Surrogate-model predictions

Crystal & Functional & Ideal work of separation (W$_{sep}$) [J m⁻²] \\
\hline
Pm$\bar{3}$m LaCd (100)/Fd$\bar{3}$m YIr$_2$ (111) & surrogate r2SCAN+rVV10 & 3.35 \\